# Values estimated by a neural network for possibly hypothetical materials

Calculations on SrY₂O₄(101) covered by ZnRh₂O₄(110), lattice match 2 with ML-r2SCAN+rVV10 with HSE06 band edges yield a VBM of ZnRh₂O₄ relative to SrY₂O₄ of 0.95 eV.

With ML-r2SCAN+rVV10 with HSE06 band edges, we obtain for P42/mnm ZnF2(100) on I41/amd YPO4(100) a VBM of ZnF₂ relative to YPO₄ of -0.97 eV.

Calculations on ZnAs(010) covered by ZrSe₃(001) with ML-r2SCAN+rVV10 with HSE06 band edges yield a VBM of ZrSe₃ relative to ZnAs of -0.54 eV.

Calculations on KLaO₂(101̄4) covered by NaBr(110) with ML-r2SCAN+rVV10 with HSE06 band edges yield a VBM of NaBr relative to KLaO₂ of -1.16 eV.

Calculations on BaMg₂P₂(0001) covered by LaOBr(001) with ML-r2SCAN+rVV10 with HSE06 band edges yield a VBM of LaOBr relative to BaMg₂P₂ of -3.75 eV.

Calculations on R-3m Ba3Nb2O8(0001) on P-4m2 AlInP2(100) [zincblende (110)] with ML-r2SCAN+rVV10 with HSE06 band edges yield a VBM of Ba₃Nb₂O₈ relative to AlInP₂ of -1.01 eV.

Calculations on AlGaN₂(010) [wurtzite (10-10)] covered by InAs(110) with ML-r2SCAN+rVV10 with HSE06 band edges yield a VBM of InAs relative to AlGaN₂ of 1.75 eV.

With ML-r2SCAN+rVV10 with HSE06 band edges, we obtain for cubic ZrO₂(110) covered by SrAgP(0001) a VBM of SrAgP relative to ZrO₂ of 4.31 eV.

With ML-r2SCAN+rVV10 with HSE06 band edges, we obtain for KCuO₂(010) covered by NaCl(100) a VBM of NaCl relative to KCuO₂ of -2.52 eV.

With ML-r2SCAN+rVV10 with HSE06 band edges, we obtain for cubic LaAlO₃(110) covered by InBO₃(101̄1) a VBM of InBO₃ relative to LaAlO₃ of -0.76 eV.

Calculations on Cu₂O(111) covered by Cu₃AsS₄(010) with ML-r2SCAN+rVV10 with HSE06 band edges yield a VBM of Cu₃AsS₄ relative to Cu₂O of 0.32 eV.

With ML-r2SCAN+rVV10 with HSE06 band edges, we obtain for CdTe(110) covered by Nb₂O₅(111) a VBM of Nb₂O₅ relative to CdTe of -2.91 eV.